Estimates, from a fitted model

Columns: ML-estimated volume modulus [GPa]; ML-estimated thermal expansion coefficient [ppm/°C]
CuRhP: 165 12.2
PrInO2 [Fm-3m]: 83 13.8
MnIrGe [Pnma]: 152 10.1
TbFeSnAu: 104 15.0
Ni4Sb10.9Sn1.1: 88 13.1
Zr2CN: 240 7.0
Au1.99Ag0.01S: 48.2 9.9
Cs2Sr(CO3)2: 34.8 24.8
La0.26Sr1.74V0.49Mo1.51O6: 153 9.9
Ga0.15Y0.85: 46.3 10.5
ZrP3: 111 9.4
Sr3Cu3As4O16: 66 8.8
Os3IrO8: 293 4.4
CaIr0.8Pt1.2 [Fd-3m]: 159 10.4
Na(AlGe3)4: 62 12.3
FeMoH2O5: 46.5 13.6
Zr6C5: 199 6.3
Yb12MnPt: 28.0 21.3
Rb3LiLuZn3F13: 49.4 19.0
C4Dy3Ta2: 163 7.2
Zr6Au2B: 132 9.2
BaCo2O2 [I4/mmm]: 85 13.4
Ni2Ge0.1Si0.9: 189 14.1
Ni4Ge2O7(OH)2: 113 10.5
CeSeCl: 63 15.8
GdCrBiO4Cl: 89 11.0
AsB3O6: 30.0 33.2
Fe2Ti2O7: 197 8.3
ZrPO4: 130 5.2
KEu2Br5: 21.6 27.0
NH4P4O6Cl: 18.0 25.5
CaRhGe3: 87 14.3